Estimates for ideal, clean interfaces

estimated r2SCAN+rVV10 run on YSi2(10-11) [P6/mmm] deposited on LiGa(111) [Fd-3m] finished: interface separation energy = 1.17 J m-2
estimated r2SCAN+rVV10 run on CuTe(001) [Pmmn] deposited on SrMg(100) [Pm-3m] finished: interface separation energy = 1.62 J m-2
estimated r2SCAN+rVV10 run on TaN(11-20) [P-6m2] deposited on SnO2(100) [P42/mnm] (remark: this method failed a lab check: work of separation) finished: interface separation energy = 3.15 J m-2
estimated r2SCAN+rVV10 run on BAs(111)B [F-43m] deposited on CuScS2(11-20) [P3m1] finished: interface separation energy = 1.37 J m-2
estimated r2SCAN+rVV10 run on Ag(001)/TaC(001) stack (remark: this method has passed no lab check, and failed one on pairs that react) finished: work of interfacial separation per unit area = 1.66 J m-2
estimated r2SCAN+rVV10 run on DyH2(110) [Fm-3m] deposited on Cu3Ge(100) [Pmmn] finished: interface separation energy = 1.68 J m-2
estimated r2SCAN+rVV10 run on ThNi2(10-11) [P6/mmm] deposited on TiAl3(101) [I4/mmm] finished: interface separation energy = 3.25 J m-2
estimated r2SCAN+rVV10 run on P63/mmc Ti2GaC(0001) on Fm-3m CeO2(110) (remark: this method failed a lab check: work of separation) finished: interface separation energy = 3.69 J m-2
estimated r2SCAN+rVV10 run on ZnS(110) [F-43m] deposited on SiC(110) [F-43m] finished: interface separation energy = 1.55 J m-2
estimated r2SCAN+rVV10 run on La3TaO7(110) [Cmcm] deposited on LiC(101) [Immm] finished: interface separation energy = 0.75 J m-2
estimated r2SCAN+rVV10 run on RuO2(110) [P42/mnm] deposited on LiH(100) [Fm-3m] (remark: this method failed a lab check: work of separation) finished: interface separation energy = 1.88 J m-2
estimated r2SCAN+rVV10 run on Ca2SnO4(010) [Pbam] deposited on KLaS2(10-14) [R-3m] finished: interface separation energy = 0.79 J m-2
estimated r2SCAN+rVV10 run on PtF4(110) [Fdd2] deposited on TeO2(110) [P41212] finished: interface separation energy = 0.97 J m-2
estimated r2SCAN+rVV10 run on NiB(010) [Cmcm] deposited on Lu2Si2O7(010) [C2/m] (remark: this method failed a lab check: work of separation) finished: interface separation energy = 0.96 J m-2
estimated r2SCAN+rVV10 run on I4/mmm TiAl3(001) on P4mm BaTiO3(100) (remark: this method failed a lab check: work of separation) finished: interface separation energy = 2.04 J m-2
estimated r2SCAN+rVV10 run on C2/m Ni3Sn4(100) on R-3m Ba2NF(10-14) (remark: this method failed a lab check: work of separation) finished: interface separation energy = 1.79 J m-2
estimated r2SCAN+rVV10 run on ScGe2(010) [Cmcm] deposited on Ti2AlC(0001) [P63/mmc] finished: interface separation energy = 4.77 J m-2
estimated r2SCAN+rVV10 run on TiC(100) [Fm-3m] deposited on TiO(20-1) [C2/m] finished: interface separation energy = 4.04 J m-2
estimated r2SCAN+rVV10 run on Ti4O5(001) [I4/m] deposited on SiO2(10-11) [P3221] (remark: this method failed a lab check: work of separation) finished: interface separation energy = 2.54 J m-2
estimated r2SCAN+rVV10 run on Ca(001) on GeO2(0001) (quartz structure) (remark: this method failed a lab check: a work of adhesion's change between two substrates) finished: work of interfacial separation per unit area = 2.41 J m-2
estimated r2SCAN+rVV10 run on TiO2(110) [P42/mnm] deposited on ZnF2(100) [P42/mnm] finished: interface separation energy = 0.99 J m-2
estimated r2SCAN+rVV10 run on Ni3B(010) [Pnma] deposited on RbPrSe2(0001) [R-3m] (remark: this method failed a lab check: work of separation) finished: interface separation energy = 0.59 J m-2
estimated r2SCAN+rVV10 run on NdZn(111) [Pm-3m] deposited on NiSi2(111) [Fm-3m] finished: interface separation energy = 2.65 J m-2
estimated r2SCAN+rVV10 run on GeTe(100) [Fm-3m] deposited on Ba2MgWO6(100) [Fm-3m] finished: interface separation energy = 0.95 J m-2